Values estimated by a neural network

Calculations on V4As3 on β-Ga2O3(100) with ML-r2SCAN with HSE06 band edges (remark: this method failed a lab check) yield an electron Schottky barrier of 0.6 eV. With ML-r2SCAN with HSE06 band edges, we obtain for ZnO(000-1) covered by Fe2As (remark: this method failed a lab check) an electron Schottky barrier of 0.4 eV. Calculations on Ga2AsSb(001) covered by VAu2 with ML-r2SCAN with HSE06 band edges (remark: this method failed a lab check) yield an electron Schottky barrier of 0.2 eV. Calculations on ZnO(0001) covered by Ni2B with ML-r2SCAN with HSE06 band edges (remark: this method failed a lab check) yield an electron Schottky barrier of -0.4 eV. Calculations on InP(001) covered by VIr3 with ML-r2SCAN with HSE06 band edges (remark: this method failed a lab check) yield an electron Schottky barrier of 0.4 eV. With ML-r2SCAN with HSE06 band edges, we obtain for ZnTe(001) covered by RuGa (remark: this method failed a lab check) an electron Schottky barrier of 1.4 eV. With ML-r2SCAN with HSE06 band edges, we obtain for H-terminated diamond(001) covered by Rh (remark: this method failed a lab check) an electron Schottky barrier of 4.8 eV. Calculations on GaN(0001) covered by AuSn with ML-r2SCAN with HSE06 band edges (remark: this method failed a lab check) yield an electron Schottky barrier of 1.0 eV. With ML-r2SCAN with HSE06 band edges, we obtain for Ge(110) covered by YIr2 (remark: this method failed a lab check) an electron Schottky barrier of 0.5 eV. With ML-r2SCAN with HSE06 band edges, we obtain for AlGaN2(10-10) covered by CoGa (remark: this method failed a lab check) an electron Schottky barrier of 1.8 eV. Calculations on ErBi on Si(001) with ML-r2SCAN with HSE06 band edges (remark: this method failed a lab check; 4f levels left out) yield an electron Schottky barrier of 0.3 eV. Calculations on Ge(110) covered by CoGa with ML-r2SCAN with HSE06 band edges (remark: this method failed a lab check) yield an electron Schottky barrier of 0.5 eV.